Approximate values from a learned model for known or invented materials (not calculations)

Task: estimate the ML-r2SCAN+rVV10 with HSE06 band edges result for an Ag (100)/CoAsS (100) Schottky contact, lattice match 4 (remark: this method failed a lab check).
Answer: electron injection barrier 0.79 eV

Task: estimate the ML-r2SCAN+rVV10 with HSE06 band edges result for an Al (111)/KI (100) Schottky contact (remark: this method failed a lab check).
Answer: electron injection barrier 2.27 eV

Task: estimate the ML-r2SCAN+rVV10 with HSE06 band edges result for a Hf (10-11)/Ag2SO4 (011) Schottky contact (remark: this method failed a lab check).
Answer: electron injection barrier 0.42 eV

Task: estimate the ML-r2SCAN+rVV10 with HSE06 band edges result for a CuAu3 (110)/Sr2Nb2O7 (010) Schottky contact (remark: this method failed a lab check).
Answer: electron injection barrier 0.20 eV

Q: What does ML-r2SCAN+rVV10 with HSE06 band edges give for a W2C (010)/GaSb (110) Schottky contact (remark: this method failed a lab check)?
A: The electron injection barrier is 0.44 eV.

Task: estimate the ML-r2SCAN+rVV10 with HSE06 band edges result for a Cs (100)/BiTaO4 (010) Schottky contact (remark: this method failed a lab check).
Answer: electron injection barrier 0.71 eV

Q: What does ML-r2SCAN+rVV10 with HSE06 band edges give for P-6m2 NbN(10-10) on F-43m InAs(100) (remark: this method failed a lab check)?
A: The electron injection barrier is 0.09 eV.

Q: What does ML-r2SCAN+rVV10 with HSE06 band edges give for a NbAu2 (10-10)/Ba3MgNb2O9 (11-20) Schottky contact, lattice match 3 (remark: this method failed a lab check)?
A: The electron injection barrier is 0.21 eV.